Predictions of a model fitted to DFT for possibly hypothetical materials (not first-principles results):

| compound | symmetry | functional | optical reflectivity R at 633 nm [%] |
|---|---|---|---|
| Re3La5C8 | No. 127 | ML-r2SCAN | 43.4 |
| GaSr2SiAs | No. 11 | ML-r²SCAN+rVV10 | 36.7 |
| Ga2Al3RuSc3 | No. 189 | ML-r2SCAN | 49.1 |
| Zn3Ti4Sc8C9 | No. 139 | ML-r2SCAN | 44.3 |
| La2Ni4Pt3 | Cmce | ML-r2SCAN | 57.6 |
| Pt2In6Y9Se19 | No. 166 | ML-r²SCAN+rVV10 | 25.5 |
| SrGaGe3 | P4mm | ML-r2SCAN | 55.3 |
| Sn2W5Ta6 | No. 187 | ML-r2SCAN | 56.4 |
| Ru2Th | No. 191 | ML-r2SCAN | 62.8 |
| Sr2NiLa3Sn4 | P-4m2 | ML-r2SCAN | 46.3 |
| SnPd5Ga4 | No. 123 | ML-r2SCAN | 64.8 |
| SnIn3Rh2Sr2 | No. 8 | ML-r2SCAN | 52.1 |